Values estimated by a neural network for known or invented materials.

Formula	Functional	Remark	Energy of formation from the elements [eV atom⁻¹]
amorphous Ge76Zn16Ba8 oxide	ML-r²SCAN+rVV10	a learned potential made the glass	-1.81
amorphous Sb34Se30Te36	ML-r²SCAN+rVV10	a learned potential made the glass	-0.08
amorphous As36Ge38Si26	ML-r²SCAN+rVV10	a learned potential made the glass	0.06
amorphous Ni47Ir30Ti15Mo8 oxide	ML-r²SCAN+rVV10	a learned potential made the glass	-1.89
In74Sb26 metallic glass (at.%)	ML-r²SCAN+rVV10	a learned potential made the glass	0.02
W69Cu25Hf6 metallic glass (at.%)	ML-r2SCAN	a learned potential made the glass	0.39
a-Mg48Bi15Se37 (at.%)	ML-r²SCAN+rVV10	a learned potential made the glass	-0.91
Fe75Co21Hf4 metallic glass (at.%)	ML-r2SCAN	a learned potential made the glass	0.06
a-(SiO2)0.589(ZrO2)0.3(Al2O3)0.111	ML-r²SCAN+rVV10	a learned potential made the glass	-3.17
amorphous Si72B21P7 oxide	ML-r²SCAN+rVV10	a learned potential made the glass	-2.84
a-(HfO2)0.622(TiO2)0.267(La2O3)0.111	ML-r²SCAN+rVV10	a learned potential made the glass	-3.67
a-Si71As17Sb12 (at.%)	ML-r²SCAN+rVV10	a learned potential made the glass	0.15
a-(La2O3)0.96(P2O5)0.04	ML-r²SCAN+rVV10	a learned potential made the glass	-3.64
a-Si12B88 (at.%)	ML-r²SCAN+rVV10	a learned potential made the glass	0.11
a-Hf0.67B0.33O0.824N0.674	ML-r²SCAN+rVV10	a learned potential made the glass	-2.47
a-(SnO2)0.45(ZnO)0.25(WO3)0.2(ZrO2)0.1	ML-r²SCAN+rVV10	a learned potential made the glass	-2.04
Mo40W35Ta25 metallic glass (at.%)	ML-r2SCAN	a learned potential made the glass	0.30
a-Ge22As43Te35 (at.%)	ML-r²SCAN+rVV10	a learned potential made the glass	0.09
amorphous Zr49Ba26Y25 oxide	ML-r²SCAN+rVV10	a learned potential made the glass	-3.61
W52Ir25Pt23 metallic glass (at.%)	ML-r2SCAN	a learned potential made the glass	0.06
amorphous Cu51Ni38Si11	ML-r2SCAN	a learned potential made the glass	-0.05
amorphous Zn67Hf33 oxide	ML-r²SCAN+rVV10	a learned potential made the glass	-2.44
amorphous Hf67Zr26P7 oxide	ML-r²SCAN+rVV10	a learned potential made the glass	-3.63
a-In56S44 (at.%)	ML-r²SCAN+rVV10	a learned potential made the glass	-0.48
Ca59Zr31Si6B4 metallic glass (at.%)	ML-r2SCAN	a learned potential made the glass	0.09
amorphous As40Te24Se36	ML-r²SCAN+rVV10	a learned potential made the glass	0.04
amorphous Fe89Li11	ML-r2SCAN	a learned potential made the glass	0.14
amorphous Si62B27Y11 oxide	ML-r²SCAN+rVV10	a learned potential made the glass	-2.95
amorphous In59Ga28Ge13 oxide	ML-r²SCAN+rVV10	a learned potential made the glass	-1.83
a-Ge22Si17Te61 (at.%)	ML-r²SCAN+rVV10	a learned potential made the glass	0.05
a-Ni33P67 (at.%)	ML-r2SCAN	a learned potential made the glass	-0.16
a-Sb22Te58Se20 (at.%)	ML-r²SCAN+rVV10	a learned potential made the glass	0.00